Machine-learning estimates, not calculations

* monoclinic Ga2O3, In on Ga's site next to Ta on Ga's site: ML-estimated HSE06 binding energy (positive if they attract) (In_Ga(0) + Ta_Ga(+1) → In_Ga–Ta_Ga(+1)) 0.04 eV